Surrogate-model predictions

At the ML-r2SCAN+rVV10 level, the cubic RbI (110)/orthorhombic BaI2 (101) interface shows a work of separation of 0.3 J/m².
According to ML-r2SCAN+rVV10, Fm-3m Co(100) on I4/mcm V5Si3(110) has a work of separation of 4.9 J/m².